formula  symmetry  method  predicted band-gap energy [eV]
Ni3BIO8  R-3m, #166  ML-r2SCAN+U  2.03
Cs4LiPa3Te8  C2/m  ML-r2SCAN+rVV10  0.11
Ti2ReCoNiGa  P3m1, #156  ML-DFT-r2SCAN  0.00
rhodium diselenide (RhSe2)  Pnma, #62  ML-DFT-r2SCAN  0.00